Learned estimates of DFT results for materials that may not exist:

When the (010) surface of MgHfF<sub>6</sub> in P-1 is calculated with ML-r²SCAN+U+rVV10, the valence band maximum below the vacuum level is 10.2 eV.
We ran ML-r²SCAN+rVV10 on the (010) surface of GaZnScMg<sub>2</sub>Sr<sub>2</sub>Se<sub>8</sub> in Cmc2<sub>1</sub> and found that its valence band maximum below the vacuum level is 5.6 eV.
We ran ML-r²SCAN on the (100) surface of FrMgF5 in C2/c and found that its valence band maximum below the vacuum level is 8.1 eV.
When the (100) surface of Ba<sub>3</sub>O<sub>6</sub>H in Cm is calculated with ML-r²SCAN, the valence band maximum below the vacuum level is 3.8 eV.
When the (001) surface of Bi<sub>3</sub>Ca<sub>2</sub>Sr<sub>2</sub>K<sub>3</sub>F<sub>20</sub> in I4<sub>1</sub>/amd is calculated with ML-r²SCAN, the valence band maximum below the vacuum level is 6.8 eV.
We ran ML-r²SCAN+rVV10 on the (010) surface of Pd<sub>6</sub>Br<sub>13</sub>F in Cc and found that its valence band maximum below the vacuum level is 6.6 eV.
We ran ML-r²SCAN on the (120) surface of RbNaCuAlSnSe5 in P2221 and found that its valence band maximum below the vacuum level is 4.6 eV.
When the (20-1) surface of Ta<sub>2</sub>ThO<sub>7</sub> in C2/m is calculated with ML-r²SCAN+rVV10, the valence band maximum below the vacuum level is 7.3 eV.